{"formula": "Cu(001)/SiO₂(001) (α-cristobalite structure) interface", "xc": "ML-r²SCAN+rVV10 with HSE06 band edges", "electron barrier [eV]": 3.4}
{"formula": "TiNb₂Zr₄", "sg": "No. 71", "xc": "ML-r2SCAN", "plasma frequency [eV]": 3.7}
{"formula": "Ag₂CdSiS₂Ni₂", "sg": "No. 42", "xc": "ML-r2SCAN", "bulk modulus [GPa]": 92}
{"formula": "Se₆₈S₁₅Sb₁₁Ga₆ glass", "xc": "ML-r²SCAN+D3", "remark": "a learned potential made the glass", "formation energy [eV/atom]": -0.1}
{"formula": "lutetium dititanate", "sg": "No. 12", "xc": "ML-r2SCAN", "hole mass [m_e]": 2.3}
{"formula": "SiO₁.₇₁N₀.₁₉/Ge", "xc": "ML-r²SCAN with hybrid band edges", "remark": "a learned potential made the glass; this method failed a lab check", "electron barrier [eV]": 4.2}
{"formula": "NZP-type CsZP", "xc": "ML-r2SCAN", "remark": "without LO-TO splitting", "highest zone-center phonon [cm⁻¹]": 1208}
{"formula": "Se₇₉Si₂₁ glass", "xc": "ML-HSE06", "remark": "a learned potential made the glass", "estimated gap without tail states [eV]": 2.6}
{"formula": "Ta₇AuSi₁₆", "sg": "No. 139", "case": "(105) surface", "xc": "ML-r2SCAN", "surface energy [J/m²]": 1.9}
{"formula": "Mg₃CuO₄", "sg": "No. 8", "case": "Mg vacancy migration, ion charge: 2, path: the easiest", "xc": "ML-HSE06 on a learned potential's paths", "migration barrier [eV]": 0.9}
{"formula": "MnHfO₄", "sg": "No. 166", "xc": "ML-r²SCAN+U", "bulk modulus [GPa]": 235}
{"formula": "CsHf₄N₅", "sg": "No. 166", "case": "N vacancy migration, path: the easiest", "xc": "ML-r²SCAN on a learned potential's paths", "migration barrier [eV]": 2.4}
{"formula": "Dy₃PrO₆", "sg": "No. 148", "xc": "ML-r2SCAN", "bulk modulus [GPa]": 144}
{"formula": "SiO₂-SrO-TiO₂ glass (molar ratio 53:26:21)", "xc": "an ML model of a learned potential", "density [g/cm³]": 3.2}
{"formula": "NiFeTh3N5", "sg": "C2/m", "case": "(100) surface", "xc": "ML-RPBE", "adsorption energy of Cl by RPBE [eV]": -1.9}
{"formula": "ZnTe/CdS₀.₄₃₇₅Se₀.₅₆₂₅ heterojunction, (001) orientation, at the in-plane lattice constant of InP", "xc": "ML-HSE06 + spin-orbit coupling", "remark": "this method failed a lab check", "hole barrier from the first layer into the second [eV]": 1.1}
{"formula": "SbBiTe₂O", "sg": "No. 160", "xc": "ML-rev-vdW-DF2", "formation energy [eV per atom]": -0.5}
{"formula": "Zr₂Sc₅CuRhAu₄", "sg": "No. 111", "case": "(100) surface", "xc": "ML-r2SCAN", "work function [eV]": 3.7}
{"formula": "amorphous In40Zn35Zr18Ga7 oxide", "xc": "ML-r²SCAN+rVV10", "remark": "a learned potential made the glass", "density [g/cm³]": 6.1}
{"formula": "ZnGa4As4S", "sg": "R3m", "case": "interstitial H", "xc": "ML-r²SCAN+rVV10 with HSE06 band edges", "remark": "further charges may be stable", "transition level above valence band (+1/0) [eV]": 0.9}
{"formula": "Sr3Sb4O", "sg": "P21/c", "xc": "ML-r²SCAN+rVV10", "hole mass [m_e]": 0.6}
{"formula": "GdNbO₄(010) (C2/c) with a SnTe(100) (Fm-3m) overlayer", "xc": "ML-r²SCAN+rVV10 with HSE06 band edges", "remark": "4f levels left out", "valence offset (film less substrate) [eV]": 4.2}
{"formula": "Ba₂MgTeS₂", "sg": "No. 62", "xc": "ML-HSE06", "estimated band gap [eV]": 2.5}
{"formula": "C₃₅N₄₃Si₂₂ glass (3.053 g/cm3)", "xc": "ML-r²SCAN+rVV10", "remark": "a learned potential made the glass", "formation energy [eV/atom]": -0.4}
{"formula": "Ti₂Pd₃ contact on AlN(000-1)", "xc": "ML-r²SCAN with HSE06 band edges", "remark": "this method failed a lab check", "electron barrier [eV]": 2.3}
{"formula": "Mg3SiAs2Te2", "sg": "P-4m2", "xc": "ML-r²SCAN+rVV10", "bulk modulus [GPa]": 50}
{"formula": "Cu3SiO3", "sg": "R-3m", "xc": "ML-r2SCAN", "estimated band gap [eV]": 0.0}
{"formula": "Nb₃AuAl₃", "sg": "No. 63", "xc": "ML-r2SCAN", "bulk modulus [GPa]": 166}
{"formula": "Pd₂AuSi₅", "sg": "No. 139", "xc": "ML-r2SCAN", "bulk modulus [GPa]": 134}
{"formula": "Ta13Nb3", "sg": "P1", "xc": "ML-r2SCAN", "shear modulus [GPa]": 60}
{"formula": "Al₀.₆₉Hf₀.₃₁O₀.₆₆N₀.₆₆ glass", "xc": "ML-r²SCAN+rVV10", "remark": "a learned potential made the glass", "Young's modulus [GPa]": 178}
{"formula": "ordered Mg₀.₅Zn₀.₅Te", "sg": "No. 115", "case": "substitutional Tb on the Zn site (Tb_Zn), in the growth that favours it most", "xc": "ML-r²SCAN+rVV10 with HSE06 band edges", "remark": "further charges may be stable", "formation energy with Fermi level in mid gap [eV]": 1.2}